Estimates for ideal, clean interfaces

* Ce(111) on C(110) (diamond structure): estimated r²SCAN+rVV10 (remark: this method failed its lab check) work of interfacial separation per unit area 4.46 J/m²
* Sn (101) (I41/amd)/Nb (110) (Im-3m) interface: estimated r²SCAN+rVV10 interface separation energy 2.87 J/m²
* HfSi2 (021) (Cmcm)/YGe3 (001) (Cmcm) interface: estimated r²SCAN+rVV10 interface separation energy 1.82 J/m²
* P6222 TaGe2(10-10) on Pnma SrIn2O4(001): estimated r²SCAN+rVV10 (remark: this method failed a lab check: work of separation) interface separation energy 1.99 J/m²